Predictions of a model fitted to DFT for possibly hypothetical materials (not first-principles results)

Calculations on non-crystalline SiO<sub>2</sub>-HfO<sub>2</sub>-B<sub>2</sub>O<sub>3</sub> (molar ratio 52:32.4:15.6) with ML-r²SCAN+rVV10 (remark: a learned potential made the glass) yield a density of 4.0 g cm⁻³.